# Predictions of a model fitted to DFT for materials that may not exist

Calculations on BaMg2Bi2(0001) [P-3m1] with a Na(110) [Im-3m] overlayer with ML-r²SCAN+rVV10 (remark: this method failed a lab check) yield a work of separation of 0.62 J/m².
With ML-r²SCAN+rVV10, we obtain for YCuO2(11-20) [P63/mmc] with a Mo2C(101) [Pbcn] overlayer (remark: this method failed a lab check) a work of separation of 2.19 J/m².
Calculations on Fm-3m LaN(100) on P4/mmm CoPt(001) with ML-r²SCAN+rVV10 (remark: this method failed a lab check) yield a work of separation of 2.26 J/m².
Calculations on CaB2O4(001) [Pbcn] with a TeO3(01-12) [R-3c] overlayer with ML-r²SCAN+rVV10 (remark: this method failed a lab check) yield a work of separation of 1.01 J/m².
With ML-r²SCAN+rVV10, we obtain for Fm-3m Al(100) on Fdd2 Au2O3(110) (remark: this method failed a lab check) a work of separation of 6.39 J/m².
With ML-r²SCAN+rVV10, we obtain for CaO(100) [Fm-3m] with a HgCdTe2(001) [P-4m2] [zincblende (100)] overlayer (remark: this method failed a lab check) a work of separation of 0.41 J/m².
Calculations on BN(0001) [P63/mmc] with a LaCu2(10-11) [P6/mmm] overlayer with ML-r²SCAN+rVV10 (remark: this method failed a lab check) yield a work of separation of 0.37 J/m².
Calculations on Nd2O2S(0001) [P-3m1] with a RhTe(10-11) [P63/mmc] overlayer with ML-r²SCAN+rVV10 (remark: this method failed a lab check) yield a work of separation of 0.76 J/m².
Calculations on RbTmS2(10-11) [R-3m] with a GaSe(0001) [P63/mmc] overlayer with ML-r²SCAN+rVV10 (remark: this method failed a lab check) yield a work of separation of 0.15 J/m².
With ML-r²SCAN+rVV10, we obtain for Y6WO12(01-12) [R-3] with a Ca4As2O(101) [I4/mmm] overlayer (remark: this method failed a lab check) a work of separation of 1.68 J/m².
Calculations on ZnO(0001)B [P63mc] with a BAs(111)A [F-43m] overlayer, lattice match 2 with ML-r²SCAN+rVV10 (remark: this method failed a lab check) yield a work of separation of 3.74 J/m².
With ML-r²SCAN+rVV10, we obtain for SnO(001) [P4/nmm] with a MgF2(110) [P42/mnm] overlayer (remark: this method failed a lab check) a work of separation of 0.25 J/m².
With ML-r²SCAN+rVV10, we obtain for MoSi2(001) [I4/mmm] with a LaRh2(111) [Fd-3m] overlayer (remark: this method failed a lab check) a work of separation of 3.46 J/m².
With ML-r²SCAN+rVV10, we obtain for GeS(11-20) [R3m] with a TlI(001) [Cmcm] overlayer (remark: this method failed a lab check) a work of separation of 0.37 J/m².
With ML-r²SCAN+rVV10, we obtain for R3m MoS2(0001) on Pnma PbBr2(001) (remark: this method failed a lab check) a work of separation of 0.26 J/m².
With ML-r²SCAN+rVV10, we obtain for NiMnSb(100) [F-43m] with an YRh2(110) [Fd-3m] overlayer (remark: this method failed a lab check) a work of separation of 3.56 J/m².
Calculations on Pm-3m PrB6(111) on R-3m NaLuS2(10-14) with ML-r²SCAN+rVV10 (remark: this method failed a lab check) yield a work of separation of 0.67 J/m².
With ML-r²SCAN+rVV10, we obtain for K2SO4(001) [Pnma] with a Co2FeSi(110) [Fm-3m] overlayer (remark: this method failed a lab check) a work of separation of 0.37 J/m².
With ML-r²SCAN+rVV10, we obtain for Fm-3m Ar(111) on Pnma TiB(001), fit 2 (remark: this method failed a lab check) a work of separation of 0.27 J/m².
Calculations on Fm-3m SrS(100) on P3121 Se(10-10) with ML-r²SCAN+rVV10 (remark: this method failed a lab check) yield a work of separation of 0.35 J/m².
With ML-r²SCAN+rVV10, we obtain for Nd2O2Te(101) [I4/mmm] with a Li2S(111) [Fm-3m] overlayer (remark: this method failed a lab check) a work of separation of 0.99 J/m².
With ML-r²SCAN+rVV10, we obtain for TiAlN2(001) [P4/mmm] [rock salt (100)] with a Ba2CaWO6(110) [I4/m] overlayer (remark: this method failed a lab check) a work of separation of 2.41 J/m².
Calculations on Ag5SbS4(110) [Cmc21] with a BaMg2Bi2(0001) [P-3m1] overlayer with ML-r²SCAN+rVV10 (remark: this method failed a lab check) yield a work of separation of 0.80 J/m².
With ML-r²SCAN+rVV10, we obtain for PrOBr(001) [P4/nmm] with a HfO2(10-1) [P21/c] overlayer (remark: this method failed a lab check) a work of separation of 0.46 J/m².